Machine-learning estimates, not calculations

formula & theory & remark & work of separation [J/m²] \\
\hline
I4/mcm Zr2Ni(110) on Fm-3m SnTe(111) & estimated r2SCAN+rVV10 & this method failed a lab check: work of separation & 2.55 \\
bcc Ra(110) grown on CrB-type NiB(010) & estimated r2SCAN+rVV10 & - & 1.67 \\
trigonal Sc2C(0001) grown on tetragonal BaMoO4(101) & estimated r2SCAN+rVV10 & this method failed a lab check: work of separation & 1.77 \\
WC-type ZrTe(11-20) grown on TiO2(101) (I41/amd) & estimated r2SCAN+rVV10 & this method failed a lab check: work of separation & 1.19 \\
monoclinic Nb2O5(100) grown on rhombohedral Al6Ge5(10-11) & estimated r2SCAN+rVV10 & - & 1.52 \\
Ca(001) on Sn-ended Ti2SnC(0001) (211 MAX structure) & estimated r2SCAN+rVV10 & this method has passed no lab check, and failed one on pairs that react & 2.17 \\
B2 TbMg(100) grown on antiperovskite Na3OCl(100) & estimated r2SCAN+rVV10 & this method failed a lab check: work of separation & 2.04 \\
cubic ZrC(100) grown on trigonal BaMg2Sb2(0001) & estimated r2SCAN+rVV10 & this method failed a lab check: work of separation & 1.21 \\
Fm-3m Ca(100) on R-3m Ba3As2O8(01-12) & estimated r2SCAN+rVV10 & this method failed a lab check: work of separation & 0.92 \\
Cmce Ga(100) on F-43m AlSb(111)B & estimated r2SCAN+rVV10 & this method failed a lab check: work of separation & 1.1 \\
β-Mo2N(001) grown on c-BN(110) & estimated r2SCAN+rVV10 & this method failed a lab check: work of separation & 1.98 \\
tetragonal TiAl(110) grown on fcc Ag(110) & estimated r2SCAN+rVV10 & - & 2.43 \\